Formula & Symmetry & System & Functional & Remark & Result \\
\hline
amorphous Mg47As32Sr21 oxide & - & - & ML-r2SCAN & a learned potential made the glass & formation energy -2.68 eV/atom \\
LaHfN2 & R-3m & neutral nitrogen-site vacancy (V_N), N-rich & ML-r2SCAN & - & defect formation energy 4.06 eV \\